# Properties predicted by machine learning for materials that may not exist (not first-principles results)

| formula | space group | functional | result |
|---|---|---|---|
| potassium calcium carbonate fluoride (KCa(CO3)F) | P-6m2 | ML-r²SCAN | size of hydrostatic d 0.07 pC/N |
| KRbThF6 | P-3 | ML-r²SCAN | electron Frohlich coupling 11.5 |